Y4AsTe3 (Pm-3m) / ML-r2SCAN+rVV10 / ν 0.276
orthorhombic Hf6ThZr2N12 (Imm2) / ML-HSE06 hybrid DFT / predicted minimum direct band gap 1.89 eV
trigonal Nd2SeS2 (P-3m1) / ML-HSE06 hybrid DFT (remark: 4f levels left out) / predicted minimum direct band gap 3.10 eV
tetragonal ScCuSbO (P-4m2) / ML-r2SCAN meta-GGA / ε2 at 633 nm 3.9
triclinic C6H8Ag2N4O6Se (P-1) / ML-r2SCAN+rVV10 / density-of-states mass of conduction electrons 5.9 mₑ
monoclinic AgBr (silver bromide) (C2/m), at 300 K / ML-r2SCAN+rVV10 / phononic thermal diffusivity 0.331 mm²/s
rhombohedral SrPd4Ga2Al (R-3m) / ML-r2SCAN meta-GGA / R(450 nm) 44.8 %
Mg4Sb2O9 (P-3c1) / ML-r2SCAN meta-GGA / absolute infrared intensity of the most intense band 2069 km/mol